These calculated values have been blurred a little, so none is exact.

Q: What is the approximate DFT (r2SCAN) lowest energy found relative to the nearest pair (charge -2, 4.54 Å apart) for a complex of Lu replacing Hf and In replacing Hf in m-HfO$_{2}$? A: -0.05 eV.
If you need the binding energy (positive if they attract) (between neutral defects) for a complex of Sn replacing In and Mg replacing In in bixbyite In$_{2}$O$_{3}$, approximate hybrid DFT (HSE06) gives about 2.4 eV.
The predicted solute-vacancy binding energy (positive if they attract) for Ru migration by the vacancy mechanism in Ir (Fm-3m, fcc, on Ir's site, paired with a vacancy of Ir), using approximate DFT (r2SCAN), is -0.06 eV.
The migration barrier (in all three dimensions) that approximate DFT (r2SCAN) assigns to Ge migration by the interstitial mechanism in Sc2O3 (Ia-3, bixbyite, charge 0) is about 1.56 eV.
Approximate DFT (r2SCAN) predicts the lowest energy found relative to the nearest pair (charge -1, 3.38 Å apart) for a complex of C replacing Si and C replacing N in beta-N$_{4}$Si$_{3}$ to be about 1.15 eV.
Applied to Zr2Rh on Ge(110) (remark: this method failed its lab check), approximate r²SCAN with HSE06 band edges gives the electron barrier as 0.5 eV.
Using approximate DFT (r2SCAN), we find that the segregation energy (from the interior of Al0.25Ga0.75As) for S_As at the Al$_{0.25}$Ga$_{0.75}$As/GaAs(001) interface (1.56×10¹⁴/cm²) is 0.01 eV.
Note on Cd in place of Ga or In at the interface of In0.5Ga0.5P on GaAs(001) (1.56×10¹⁴ per cm²): energy relative to the main interface site (in place of In, in the interior of In0.5Ga0.5P) with approximate DFT (r2SCAN) is about 0.32 eV.
The approximate r²SCAN+rVV10 result for the work of separation of C2/c CaGa4O7(20-1) on Pnma GeSe(100) is about 0.57 J/m².
Note that the approximate PBE0 transition level above valence band (+1/0) for a complex of Zr replacing Y and Ca replacing Y in cubic O$_{3}$Y$_{2}$ (Ia$\bar{3}$) is 1.61 eV.
The approximate hybrid DFT (HSE06) functional places the binding energy (positive if they attract) (F_C(+3) + Si_C(0) → F_C–Si_C(+3)) for a complex of a Si-on-C antisite defect and F replacing C in 4H-CSi at 0.55 eV.
Entry for Ni migration by the vacancy mechanism in Mo (Im-3m, bcc, on Mo's site, paired with a vacancy of Mo): approximate DFT (r2SCAN) activation energy of diffusion = 4.22 eV.
The approximate HSE06+SOC data give the segregation energy from the bulk for the gallium dopant replacing germanium at site 3 of atomic plane 4 (coordinated by 1 Ge and 3 Si) at the interface between Si$_{0.5}$Ge$_{0.5}$ and amorphous Ti$_{0.50}$(Si,Ge)0.50, sample 4 as about -0.46 eV.
